Surrogate-model predictions

formula & method & remark & W_sep [J m⁻²] \\
\hline
film of rhombohedral PtCoO2 (01-12) on tetragonal Ta4N5 (100) & surrogate r2SCAN+rVV10 & - & 2.4 \\
HfSi (210) (FeB type)–W (110) interface & surrogate r2SCAN+rVV10 & this method has passed no lab check, and failed one on pairs that react & 4.26 \\
film of cubic NdSb (100) on cubic Lu2Ti2O7 (100) & surrogate r2SCAN+rVV10 & this method failed a lab check: work of separation & 1.07 \\
film of trigonal CaZn2P2 (10-11) on tetragonal La2O2Te (102) & surrogate r2SCAN+rVV10 & - & 0.7 \\
film of cubic ZrRh3 (111) on trigonal ZrS2 (0001) & surrogate r2SCAN+rVV10 & this method failed a lab check: work of separation & 1.92 \\
film of orthorhombic YGe (001) on hexagonal Ti5Si3 (10-10) & surrogate r2SCAN+rVV10 & - & 2.41 \\
film of tetragonal BaCu2O2 (001) on orthorhombic SiSe2 (110) & surrogate r2SCAN+rVV10 & - & 0.66 \\
film of tetragonal Hf3Te2 (001) on rhombohedral Sr3V2O8 (01-12) & surrogate r2SCAN+rVV10 & this method failed a lab check: work of separation & 0.4 \\
film of rhombohedral MoB2 (01-12) on cubic ScSb (100) & surrogate r2SCAN+rVV10 & - & 2.08 \\
film of tetragonal ZnSb2O6 (100) on rhombohedral IrF3 (10-11) & surrogate r2SCAN+rVV10 & - & 1.19 \\
Pm-3m RbGeI3(110) on I4/mmm Bi2O2Se(103) & surrogate r2SCAN+rVV10 & - & 0.24 \\
film of cubic LaZn (100) on cubic CdTe (110) & surrogate r2SCAN+rVV10 & this method failed a lab check: work of separation & 1.63 \\
Ca(001) on BaF2(110) (fluorite structure) & surrogate r2SCAN+rVV10 & this method failed a lab check: a work of adhesion's change between two substrates & 0.61 \\
R-3m Ba2NF(0001) on P42/mnm SnO2(100) & surrogate r2SCAN+rVV10 & - & 1.29 \\
P3121 BeF2(10-10) on Cmcm TlI(010) & surrogate r2SCAN+rVV10 & - & 0.36 \\
Im-3m W(110) on Pnma PdGe(101) & surrogate r2SCAN+rVV10 & - & 3.73 \\
B-terminated TiB2 (0001) (aluminium diboride type)–RuAl (110) interface & surrogate r2SCAN+rVV10 & this method has passed no lab check, and failed one on pairs that react & 4.98 \\
film of cubic Pd (100) on tetragonal ZnGa2Te4 (001) & surrogate r2SCAN+rVV10 & this method failed a lab check: work of separation & 2.14 \\
I-42d AgGaSe2(101) on Pbcn Rh2S3(100) & surrogate r2SCAN+rVV10 & - & 0.64 \\
P63/mmc Re(0001) on Pna21 ZnGeN2(100) & surrogate r2SCAN+rVV10 & this method failed a lab check: work of separation & 2.85 \\
film of cubic Na (110) on cubic PrHg (110) & surrogate r2SCAN+rVV10 & - & 0.86 \\
I4/mmm TiAl3(001) on P213 RhSi(100) & surrogate r2SCAN+rVV10 & - & 3.31 \\
Pm-3m YZn(100) on Pm-3n W(111) & surrogate r2SCAN+rVV10 & - & 4.18 \\
film of hexagonal Ti (0001) on hexagonal PrBr3 (10-10) & surrogate r2SCAN+rVV10 & this method failed a lab check: work of separation & 1 \\
film of cubic Pt (111) on trigonal CaMg2N2 (0001) & surrogate r2SCAN+rVV10 & this method failed a lab check: work of separation & 2 \\
film of cubic TbHg (110) on cubic Cu3Au (100) & surrogate r2SCAN+rVV10 & - & 2.76 \\
P42/mnm ZnF2(101) on Pnma Cs2S(101) & surrogate r2SCAN+rVV10 & - & 0.51 \\
P42/nmc HfO2(001) on I4/mcm TlInTe2(110) & surrogate r2SCAN+rVV10 & - & 0.5 \\
film of trigonal Ag2F (01-11) on hexagonal Hf2S (0001) & surrogate r2SCAN+rVV10 & - & 3.9 \\
film of tetragonal TaNi2 (001) on tetragonal Sr3Ti2O7 (001) & surrogate r2SCAN+rVV10 & this method failed a lab check: work of separation & 1.25 \\
film of cubic TiW (100) [bcc (100)] on trigonal ZrS2 (0001) & surrogate r2SCAN+rVV10 & this method failed a lab check: work of separation & 2.41 \\
film of hexagonal Ti (10-10) on cubic FeRh (110) & surrogate r2SCAN+rVV10 & - & 4.27 \\